Estimated by a model fitted to DFT

With ML-predicted r2SCAN+rVV10, we obtain for Pm-3m HfRu(110) on I4/mmm SrO2(001) (remark: this method failed a lab check: work of separation) an ideal work of separation of 5.86 J/m².
With ML-predicted r2SCAN+rVV10, we obtain for TiN(001) bonded to TaB(111) (CrB type) (remark: this method has passed no lab check, and failed one on pairs that react) an ideal work of separation of 2.4 J/m².
Calculations on tetragonal TaAs(103)/tetragonal NbAs(001) with ML-predicted r2SCAN+rVV10 yield an ideal work of separation of 3.57 J/m².
Calculations on trigonal Sc2C(0001)/orthorhombic FeAl6(001) with ML-predicted r2SCAN+rVV10 yield an ideal work of separation of 2.81 J/m².